Surrogate-model predictions

baddeleyite-type HfO₂, N-Co pair (N_O–Coᵢ) | ML-estimated HSE06 | binding energy (positive if they attract) (between neutral defects) 3.14 eV
baddeleyite (ZrO₂), As-Ga pair (As_O–Ga_Zr) | surrogate HSE06 | binding energy (positive if they attract) (As_O(-1) + Ga_Zr(-1) → As_O–Ga_Zr(-2)) 0.79 eV
θ-Al₂O₃, migration of the Mo interstitial, charge state +1 | ML-HSE06 | migration barrier 0.65 eV
4H-SiC, Cl at an interstitial site complexed with vanadium at an interstitial site | ML-estimated HSE06 (remark: shallow levels aren't counted) | transition level above valence band (0/-1) 2.78 eV
2H-MoS₂, Mn-N pair (Mnᵢ–Nᵢ) | estimated HSE06 | binding energy (positive if they attract) (between neutral defects) 1.93 eV
wurtzite GaN in P63mc, Fe on Ga's site next to interstitial Co | estimated HSE06 (remark: shallow levels aren't counted) | transition level below conduction band (+2/+1) 1.94 eV
cubic BN in F4̄3m, Y-Mn pair (Y_B–Mnᵢ) | estimated HSE06 (remark: shallow levels aren't counted) | transition level above valence band (+3/+2) 0.65 eV
Si, Fe-N pair (Feᵢ–Nᵢ) | ML-predicted HSE06 | binding energy (positive if they attract) (Fe_i(+1) + N_i(0) → Fe_i–N_i(+1)) 1.27 eV
beta-Ga₂O₃, Hf-Li pair (Hf_Ga–Liᵢ) | estimated HSE06 | binding energy (positive if they attract) (Hf_Ga(+1) + Li_i(+1) → Hf_Ga–Li_i(+2)) -0.39 eV
beta-Si₃N₄ in P6₃/m, Re-O pair (Re_Si–Oᵢ) | estimated HSE06 | binding energy (positive if they attract) (Fermi level at the valence band's top) 0.2 eV
AlN, Ga-K pair (Ga_Al–Kᵢ) | ML-predicted HSE06 | binding energy (positive if they attract) (Ga_Al(0) + K_i(+1) → Ga_Al–K_i(+1)) 0.1 eV
InP, Ca-Zn pair (Ca_In–Zn_In) | estimated HSE06 | binding energy (positive if they attract) (Fermi level at the valence band's top) 0.13 eV
zinc-blende SiGe, Be-P pair (Be_Si–P_Ge), atomically ordered alloy | ML-HSE06 | binding energy (positive if they attract) (Fermi level at the valence band's top) 1 eV
hafnon (HfSiO₄), Hf-K pair (Hf_Si–Kᵢ) | ML-HSE06 | binding energy (positive if they attract) (Hf_Si(-2) + K_i(-1) → Hf_Si–K_i(-3)) 0.84 eV